Estimated by a model fitted to DFT

Crystal	Theory	Remark	W_sep [J/m^2]
antifluorite Rh2P (111) covered by face-centered cubic Ag (110)	ML-estimated r²SCAN+rVV10	-	2.07
interface between TiAl (101) and VB (101) (CrB structure)	ML-estimated r²SCAN+rVV10	this method has passed no lab check, and failed one on pairs that react	4
monoclinic InTaO4 (010) covered by TaN (11-20) (P-6m2)	ML-estimated r²SCAN+rVV10	this method failed a lab check: work of separation	2.85
I4/mcm CoSn2(101) on Fm-3m ZrO2(111)	ML-estimated r²SCAN+rVV10	this method failed a lab check: work of separation	0.41
cubic CdTe (111)B covered by cubic Laves phase HfMo2 (111)	ML-estimated r²SCAN+rVV10	this method failed a lab check: work of separation	2.6
cubic La2Hf2O7 (110) covered by tetragonal AgAuF4 (110)	ML-estimated r²SCAN+rVV10	-	0.85
Zn(0001) on LiF(110) (rock salt structure)	ML-estimated r²SCAN+rVV10	this method failed a lab check: a work of adhesion's change between two substrates	0.45
Pm-3m ScPt(110) on P63/mmc CaIn2P2(10-10)	ML-estimated r²SCAN+rVV10	this method failed a lab check: work of separation	0.97
C2/m Nb2Se(100) on F-43m NdPdBi(110)	ML-estimated r²SCAN+rVV10	this method failed a lab check: work of separation	1.65
I4/mmm WSi2(001) on Pm-3m HfRu(110)	ML-estimated r²SCAN+rVV10	-	4.43
Pmc21 AlGaN2(010) [wurtzite (10-10)] on P3121 BeF2(10-10)	ML-estimated r²SCAN+rVV10	-	1.63
cubic V3Sb (100) covered by tetragonal Nb5Si3 (110)	ML-estimated r²SCAN+rVV10	-	4.12
cubic SrTiO3 (100) covered by rhombohedral Bi (0001)	ML-estimated r²SCAN+rVV10	this method failed a lab check: work of separation	0.42
triclinic HfZrO4 (001) [baddeleyite (001)] covered by cubic Nb3Ge (100)	ML-estimated r²SCAN+rVV10	this method failed a lab check: work of separation	2.73
P6222 NbGe2(10-10) on C2/m Pt3Si(11-1)	ML-estimated r²SCAN+rVV10	-	3.28
trigonal MgO2H2 (0001) covered by trigonal CaMg2N2 (0001)	ML-estimated r²SCAN+rVV10	-	0.97